Surrogate-model predictions

With ML-estimated r2SCAN+rVV10, we obtain for a hexagonal Y5Ge3(0001)/hcp Os(0001) stack a work of separation of 3.3 J/m².
With ML-estimated r2SCAN+rVV10, we obtain for P63/mmc AuSn(10-10) on Pm-3m TbMg(100) a work of separation of 2.7 J/m².
With ML-estimated r2SCAN+rVV10, we obtain for a B2 HoMg(100)/antifluorite Mg2Si(110) stack (remark: this method failed a lab check: work of separation) a work of separation of 1.9 J/m².
Calculations on a fcc Au(110)/cubic Mo3Si(110) stack with ML-estimated r2SCAN+rVV10 yield a work of separation of 4 J/m².
Calculations on Im-3m Cs(100) on Cmcm CaAg(001) with ML-estimated r2SCAN+rVV10 yield a work of separation of 0.5 J/m².
Calculations on Ccce AuSn4(010) on Fm-3m Ni(100) with ML-estimated r2SCAN+rVV10 yield a work of separation of 2.9 J/m².
With ML-estimated r2SCAN+rVV10, we obtain for a WC-type ZrTe(10-10)/tetragonal Si3Ge(110) [diamond structure (100)] stack (remark: this method failed a lab check: work of separation) a work of separation of 0.8 J/m².
With ML-estimated r2SCAN+rVV10, we obtain for Pnma Pt3Ge2(001) on Fm-3m AcH2(111) a work of separation of 1.9 J/m².
Calculations on a tetragonal PtS(001)/orthorhombic PtO2(010) stack with ML-estimated r2SCAN+rVV10 yield a work of separation of 1.3 J/m².
Calculations on Pm-3m ScAl3(100) on I4/mmm Ba2ZnN2(001) with ML-estimated r2SCAN+rVV10 (remark: this method failed a lab check: work of separation) yield a work of separation of 2 J/m².
With ML-estimated r2SCAN+rVV10, we obtain for a hexagonal Zr3Al3C5(0001)/cubic AcH2(111) stack a work of separation of 1.5 J/m².
Calculations on a tetragonal Ta2Si(112)/hexagonal Cd(0001) stack with ML-estimated r2SCAN+rVV10 yield a work of separation of 2.1 J/m².